Surrogate-model predictions

{"formula": "monoclinic ZrO2", "sg": "P21/c", "case": "Ga on Zr's site next to interstitial vanadium (V, which isn't a vacancy)", "xc": "ML-HSE06", "remark": "shallow levels aren't counted", "double donor level (+2/+1) above Ev [eV]": 2.64}
{"formula": "rock-salt MgO", "case": "Na on the Mg site paired with P substituting for Mg", "xc": "ML-estimated HSE06", "binding energy of the -2 complex [eV]": -0.12}
{"formula": "β-Ga2O3", "case": "1NN complex of Zn at a site normally held by Ga with Cd substituting for Ga", "xc": "ML-estimated HSE06", "reaction energy gain for Cd_Ga(-1) + Zn_Ga(0) → Cd_Ga–Zn_Ga(-1) [eV]": 0.23}
{"formula": "zinc-blende GaP", "case": "one K atom in an interstitial position directly beside Zr occupying one Ga site", "xc": "surrogate HSE06", "remark": "shallow levels aren't counted", "ε(+2/+1) referenced to the valence band edge [eV]": 1.45}
{"formula": "Ge", "sg": "Fd-3m", "case": "migration of interstitial Cr, diamond-cubic, charge +3", "xc": "ML-estimated r2SCAN", "migration barrier [eV]": 1}
{"formula": "silicon", "case": "nearest-neighbour configuration of a single Ga atom replacing Si and the N interstitial", "xc": "estimated HSE06", "Fermi-level-dependent binding energy at mid-gap [eV]": 0.86}
{"formula": "bixbyite In2O3", "case": "Y on the In sublattice next to the Be_In substitutional defect", "xc": "ML-predicted HSE06", "neutral binding energy [eV]": 0.28}
{"formula": "Ta", "sg": "Im-3m", "case": "Hf_Ta with a neighbouring V_Ta, bcc", "xc": "ML-estimated r2SCAN", "activation energy for migration [eV]": 0.97}
{"formula": "CaF2", "sg": "Fm-3m", "case": "migration of interstitial arsenic, fluorite-type, charge -1", "xc": "ML-predicted HSE06", "rate-limiting migration barrier [eV]": 0.74}
{"formula": "bixbyite Sc2O3", "case": "N_O-Fe_i complex", "xc": "surrogate HSE06", "remark": "shallow levels aren't counted", "ε(+2/+1) − E_V [eV]": 1.93}
{"formula": "polar orthorhombic HfO2", "case": "Cr on interstitial sites with charge +6", "xc": "estimated r2SCAN", "migration barrier [eV]": 2.4}
{"formula": "rutile SnO2", "sg": "P42/mnm", "case": "complex of Cl replacing an O atom and Lu in place of one Sn atom", "xc": "ML-estimated HSE06", "neutral-state association energy [eV]": 2.9}
{"formula": "hexagonal La2O3", "sg": "P-3m1", "case": "complex of phosphorus replacing a lanthanum atom and a lanthanum vacancy", "xc": "surrogate HSE06", "stabilization energy of the pair in P_La(-3) + v_La(-3) → P_La–v_La(-6) [eV]": -0.82}
{"formula": "zinc-blende GaAs", "case": "nearest-neighbor pair of interstitial carbon and rhenium on the gallium site", "xc": "ML-predicted HSE06", "reaction energy gain for Re_Ga(0) + C_i(0) → Re_Ga–C_i(0) [eV]": 0.99}
{"formula": "SiC", "sg": "P63mc", "case": "vacancy-mediated N diffusion, 4H, on C's site, paired with a vacancy of C, charge 0", "xc": "ML-estimated r2SCAN", "rate-limiting migration barrier [eV]": 3.75}
{"formula": "cubic BAs", "sg": "F-43m", "case": "K on B's site next to a vacancy of B", "xc": "ML-predicted HSE06", "complex binding energy, K_B(-1) + v_B(-1) → K_B–v_B(-2) [eV]": 1.68}